Surrogate-model predictions

Within ML-predicted r2SCAN+rVV10, ThIr5(0001) (P6/mmm) on a PrH2(111) (Fm-3m) substrate is found to have a work per unit area to separate the interface into two free surfaces of 3.72 J m⁻².
Within ML-predicted r2SCAN+rVV10, rhombohedral MoB2-structured MoB2(01−12) with an Ag(001) overlayer (remark: this method has passed no lab check, and failed one on pairs that react) is found to have a reversible work per unit area to separate the interface into two free surfaces of 2.45 J m⁻².
In(101) (I4/mmm) on a LaNi2(111) (Fd-3m) substrate was studied in ML-predicted r2SCAN+rVV10, where its work per unit area to separate the interface into two free surfaces equals 2.4 J m⁻².
Within ML-predicted r2SCAN+rVV10, Fm-3m ErAs(100) on Fm-3m CaO(100) (remark: this method failed a lab check: work of separation) is found to have a work per unit area to separate the interface into two free surfaces of 0.59 J m⁻².
Within ML-predicted r2SCAN+rVV10, Ba4Sb2O(101) (I4/mmm) on an In6S7(001) (P2_1/m) substrate is found to have a work per unit area to separate the interface into two free surfaces of 0.89 J m⁻².
Within ML-predicted r2SCAN+rVV10, TaSe3(10-2) (P2_1/m) on a TaB(111) (Cmcm) substrate is found to have a work per unit area to separate the interface into two free surfaces of 1.63 J m⁻².
PrB6(111) (Pm-3m) on a TiTe2(0001) (P-3m1) substrate was studied in ML-predicted r2SCAN+rVV10, where its work per unit area to separate the interface into two free surfaces equals 0.5 J m⁻².
Within ML-predicted r2SCAN+rVV10, Fm-3m Pb(111) on Pm-3m VRh3(111) is found to have a work per unit area to separate the interface into two free surfaces of 2.6 J m⁻².